- sodium manganese titanium sulfide Na3MnTi2S6 in P-1, No. 2: ML-HSE06 with spin-orbit coupling where it matters, averaged at 300 K, over all directions mean hole mass in HSE06 2.34 mₑ
- NiSr3Te2O9 in Aea2, No. 41: ML-r2SCAN+U hole mass 1.59 m_e
- C7H15F6Os2O2P in P21: ML-r2SCAN+rVV10 hole mass 27.0 m_e
- Zn2Sb2O7 in C2/c, No. 15: ML-r2SCAN, averaged at 300 K, over all directions mean hole mass 3.17 mₑ
- CrSiTeO8 in C2221: ML-r2SCAN hole mass 6.5 m_e
- Cu2GeSnS4 in I-42m: ML-r2SCAN+rVV10 hole mass 0.72 m_e
- lithium holmium copper oxide Li5Ho6CuO12 in P21/m, No. 11: ML-r2SCAN hole mass 6.1 m_e
- calcium manganese vanadium chloride Ca7MnV2Cl22 in C2, No. 5: ML-r2SCAN+U+rVV10 hole mass 20.0 m_e
- LaLi2IO6 in R-3, No. 148: ML-r2SCAN hole mass 3.4 m_e
- PbCd2Cl6 in P-31m: ML-r2SCAN hole mass 1.11 m_e
- cesium tin telluride Cs2SnTe3 in Cmce, No. 64: ML-r2SCAN+rVV10 hole mass 1.45 m_e
- Ge12H20Zr2O2 in C2/c, No. 15: ML-r2SCAN+rVV10 hole mass 1.26 m_e